Estimated by a model fitted to DFT

cubic CsPbBr$_3$(100) with a cubic Ti$_2$C(100) overlayer by surrogate r2SCAN+rVV10 (remark: this method failed a lab check: work of separation) -> work of separation 1.32 J/m²
F-43m AlSb(110) on I4/mcm KN3(001) by surrogate r2SCAN+rVV10 -> work of separation 0.42 J/m²
Y(0001)/polar orthorhombic hafnia-structured HfO$_2$(100) stack by surrogate r2SCAN+rVV10 (remark: this method failed a lab check: a work of adhesion's change between two substrates) -> work of separation 2.3 J/m²
P63/mcm Zr5Al3C(10-10) on Pnma CaSnO3(100) by surrogate r2SCAN+rVV10 (remark: this method failed a lab check: work of separation) -> work of separation 3.75 J/m²
cubic GaN(110) with a cubic KBr(110) overlayer by surrogate r2SCAN+rVV10 -> work of separation 0.7 J/m²
Al(111)/Mo-terminated MoB$_2$(0001) stack by surrogate r2SCAN+rVV10 (remark: this method has passed no lab check, and failed one on pairs that react) -> work of separation 4.06 J/m²
cubic SrO(100) with a cubic ThO$_2$(111) overlayer by surrogate r2SCAN+rVV10 -> work of separation 0.41 J/m²
tetragonal Cu$_2$CdSnS$_4$(001) with a tetragonal Pa(110) overlayer by surrogate r2SCAN+rVV10 (remark: this method failed a lab check: work of separation) -> work of separation 3.24 J/m²
orthorhombic KAs(010) with a cubic Co(111) overlayer by surrogate r2SCAN+rVV10 (remark: this method failed a lab check: work of separation) -> work of separation 0.86 J/m²
P63/mmc Zn(0001) on Pm-3m NbRh3(111) by surrogate r2SCAN+rVV10 -> work of separation 3.23 J/m²
tetragonal Hf$_3$Ge$_2$(110) with a tetragonal Nb$_5$Ge$_3$(110) overlayer by surrogate r2SCAN+rVV10 -> work of separation 3.96 J/m²
cubic Li$_2$S(110) with a tetragonal ZnIn$_2$Se$_4$(100) overlayer by surrogate r2SCAN+rVV10 -> work of separation 0.21 J/m²
CoAl(110)/N-terminated ε-TaN-structured TaN(11$\bar{2}$1) stack by surrogate r2SCAN+rVV10 (remark: this method has passed no lab check, and failed one on pairs that react) -> work of separation 3.04 J/m²
P63/mmc NbSe2(0001) on P21/c Co2Al9(101) by surrogate r2SCAN+rVV10 -> work of separation 1.58 J/m²
P-6m2 TaN(10-10) on Pa-3 PdSb2(100) by surrogate r2SCAN+rVV10 -> work of separation 0.79 J/m²
orthorhombic Nb$_2$B$_3$(010) with an orthorhombic AuSn$_4$(010) overlayer by surrogate r2SCAN+rVV10 -> work of separation 2.56 J/m²
cubic Pd(110) with a cubic V$_3$Sb(110) overlayer by surrogate r2SCAN+rVV10 -> work of separation 5.95 J/m²
Pnma SrCaSi(100) on Pm-3m BaZrO3(100) by surrogate r2SCAN+rVV10 -> work of separation 1.6 J/m²
orthorhombic ZrGe(001) with a hexagonal Sc$_5$Ge$_3$(0001) overlayer by surrogate r2SCAN+rVV10 -> work of separation 2.45 J/m²
hexagonal ThNi$_2$(0001) with a cubic V$_3$Sb(111) overlayer by surrogate r2SCAN+rVV10 -> work of separation 4.87 J/m²
cubic LaN(100) with a cubic Nb$_3$Sn(100) overlayer by surrogate r2SCAN+rVV10 (remark: this method failed a lab check: work of separation) -> work of separation 2.35 J/m²
Re(0001) on Ti-ended PbTiO3(100) (tetragonal perovskite structure) by surrogate r2SCAN+rVV10 (remark: this method failed a lab check: a work of adhesion's change between two substrates) -> work of separation 2.03 J/m²
R-3m NaInS2(10-14) on P-4m2 InGaAs2(100) [zincblende (110)] by surrogate r2SCAN+rVV10 -> work of separation 0.61 J/m²
C2/c GdNbO4(010) on P63mc CdSe(11-20) by surrogate r2SCAN+rVV10 -> work of separation 0.54 J/m²